Wherever a method is named below, the value is a machine-learned estimate of what it would give, not a calculation or measurement. Some random noise has been added.

The predicted segregation energy per dopant atom for an interface between TiC (rock salt) and Si(111) containing P substituting for Si (remark: an idealized interface), using ML-predicted r2SCAN, is -1.2 eV.
For the TiIr/Si(110) interface with an extra Na atom between lattice sites (remark: an idealized interface), the ML-predicted r2SCAN segregation energy (energy change on moving the dopant from inside the semiconductor to its most stable interface site) is about -1.32 eV.
Checked the ML-predicted r2SCAN segregation energy (best interface site versus semiconductor bulk, negative values favour pile-up) for one Sn atom in place of a host Si atom located at the Si(001)/YGa2 boundary (remark: an idealized interface) and got -0.5 eV.
The short answer is that the ML-predicted r2SCAN best-site segregation energy for the Au interstitial at the interface that Si(110) forms with Lu (hcp) (remark: an idealized interface) is -3.8 eV.
Method: ML-predicted r2SCAN; property: segregation energy (best interface site versus semiconductor bulk, negative values favour pile-up); structure: an interstitial Cl atom where Yb3Ge5 (AlB2 type with ordered vacancies) meets Si(111) (remark: an idealized interface); value: -3.67 eV.
The ML-predicted r2SCAN segregation energy per dopant atom for substitutional P at the interface between Er and Si(001) (remark: an idealized interface) is about -1.87 eV.
For the dopant segregation energy of the Cl_i defect at the Si(001) face beneath a layer of TiCu (remark: an idealized interface), ML-predicted r2SCAN yields -3.9 eV.
Here the minimum segregation energy (interface minus semiconductor interior, at the most favourable site) for the amorphous TiZrO4/Ge(001) heterointerface hosting C occupying one Ge site (remark: an idealized interface; a learned potential made the glass) is given by ML-predicted r2SCAN as -1.4 eV.
The predicted interfacial segregation energy (energy at the preferred interface site, taking the semiconductor interior as zero) for an interstitial F atom placed at the YRh-on-Si(111) interface (remark: an idealized interface), using ML-predicted r2SCAN, is -0.9 eV.
When one Mg atom in place of a host Si atom at the interface of amorphous Al2Ti2O7 on Si(001) (remark: an idealized interface; a learned potential made the glass) is treated with ML-predicted r2SCAN, the dopant segregation energy (positive if the dopant prefers the semiconductor interior to every interface site) is -2.93 eV.
For an interface between VRh3 (relaxed from COD 1523066) and Si(111) containing an interstitial Ti atom (remark: an idealized interface), we find the ML-predicted r2SCAN segregation energy (final minus initial energy as the dopant leaves the semiconductor interior for the best interface site) to be -2.7 eV.
Note on an extra Co atom between lattice sites in the interfacial region of PdGa/Si(001) (remark: an idealized interface): segregation energy per atom (most stable interface position minus a position inside the semiconductor) with ML-predicted r2SCAN is -1.9 eV.
Our ML-predicted r2SCAN estimate of the segregation energy (negative when the best interface site is more stable than a site inside the semiconductor) for the Cu (fcc)/SiGe(110) interface with one Li atom in an interstitial position (remark: an idealized interface) is -0.9 eV.
